{"formula": "Ni4Al4Sc3La9S28", "sg": "#8", "case": "at T = 300 K", "xc": "ML-r2SCAN", "wave-like tunneling share of κ_L in percent": 18.4}
{"formula": "sodium peroxide", "sg": "#62", "xc": "ML-r2SCAN", "Fröhlich coupling constant α for holes": 8.2}
{"formula": "NaAlS2", "sg": "R3m", "xc": "ML-r2SCAN", "electron effective mass along [001] [m_0]": 0.52}
{"formula": "TiTaSiMn", "sg": "#216", "xc": "ML-r2SCAN", "spin polarization at the Fermi level [%]": -40}
{"formula": "Zr-Ta-Cu compound Zr6Ta2Cu", "sg": "#139", "xc": "ML-r2SCAN", "L*": 80.7}
{"formula": "ThOSe", "sg": "P4/nmm", "xc": "ML-r2SCAN", "vibrational Helmholtz free energy at 600 K [meV per atom]": -133}
{"formula": "C2H6AgISe", "sg": "#14", "xc": "ML-r2SCAN+rVV10", "estimated lowest direct bandgap [eV]": 2.95}
{"formula": "TlV3O8 (thallium vanadium oxide)", "sg": "#11", "case": "at T = 300 K", "xc": "ML-r2SCAN", "anharmonic phonon linewidth as a percentage of phonon frequency (weighted by heat capacity)": 4.46}
{"formula": "Ni6Ga5Sc6Sr6Ge4", "sg": "#65", "xc": "ML-r2SCAN", "interband ε_2 at 1 eV": 24.5}
{"formula": "LaCuUO6 (lanthanum copper uranium oxide)", "sg": "#5", "xc": "ML-r2SCAN shifted to the HSE06 gap", "n_c(589 nm)": 2.24}
{"formula": "AgBiSe2", "sg": "R-3m", "case": "V on Bi's site, in the growth that favours it most", "xc": "ML-r2SCAN with HSE06 band edges", "remark": "further charges may be stable", "defect formation energy of the +2 charge state for E_F at the valence band edge [eV]": 1.16}
{"formula": "RbAgCaF4 (rubidium silver calcium fluoride)", "sg": "#74", "xc": "ML-r2SCAN with spin–orbit coupling", "E_g (r2SCAN+SOC) [eV]": 2.94}
{"formula": "BaSmCuS3 (barium samarium copper sulfide)", "sg": "#2", "xc": "ML-r2SCAN", "transverse wave speed c_T [km/s]": 2.47}
{"formula": "Ag2CoBr4 (silver cobalt bromide)", "sg": "#121", "xc": "ML-r2SCAN+U+rVV10", "spacing of the two lowest conduction bands in the spin channel of the CBM [eV]": 0.49}
{"formula": "Ba-Sr-Rh-Au compound Ba6Sr2RhAu", "sg": "#225", "xc": "ML-r2SCAN", "N(E_F) [per eV per atom]": 0.80}
{"formula": "LuIr2Ge2 (lutetium iridium germanide)", "sg": "#139", "xc": "ML-r2SCAN", "transverse contraction ratio": 0.308}